Surrogate-model predictions

surrogate HSE06 predicts that a Hf_O substitution paired with a Lu atom occupying a Hf site in polar orthorhombic HfO2 has an association energy for Hf_O(0) + Lu_Hf(-1) → Hf_O–Lu_Hf(-1) of 0.33 eV.